Estimates for ideal, clean interfaces

Task: estimate the ML-estimated r2SCAN+rVV10 result for hexagonal Dy(10-10) on top of hexagonal TaSi2(10-10).
Answer: work of separation per unit area 3.4 J/m^2

Task: estimate the ML-estimated r2SCAN+rVV10 result for Pm-3m ScRh3(110) on F-43m CuBr(100) (remark: this method failed a lab check: work of separation).
Answer: work of separation per unit area 1.74 J/m^2

Task: estimate the ML-estimated r2SCAN+rVV10 result for monoclinic TiO(20-1) on top of hexagonal AuSn(0001).
Answer: work of separation per unit area 2.5 J/m^2

Q: What does ML-estimated r2SCAN+rVV10 give for I4/mmm ZrAl3(001) on Fdd2 Ba3P4(110) (remark: this method failed a lab check: work of separation)?
A: The work of separation per unit area is 1.15 J/m^2.

Task: estimate the ML-estimated r2SCAN+rVV10 result for La(001) deposited on SiC(110) (zinc blende type) (remark: this method failed its lab check).
Answer: interface separation energy 2.79 J/m^2

Q: What does ML-estimated r2SCAN+rVV10 give for P-3m1 Ni2In3(10-10) on P-1 Ca2V2O7(001) (remark: this method failed a lab check: work of separation)?
A: The work of separation per unit area is 1 J/m^2.

Q: What does ML-estimated r2SCAN+rVV10 give for P42/mnm CoGa3(001) on Fm-3m La(111)?
A: The work of separation per unit area is 2.87 J/m^2.

Task: estimate the ML-estimated r2SCAN+rVV10 result for hexagonal Nd(0001) on top of orthorhombic ZrSi(111).
Answer: work of separation per unit area 2.48 J/m^2